Machine-learning estimates

ML-r²SCAN+rVV10 run on Ba4Na3Hg3Ir (Pmm2) finished: spin polarisation at Fermi level = 0 %
ML-r2SCAN run on Cu3S2Br2 (P2/m) finished: spin polarisation at Fermi level = -16 %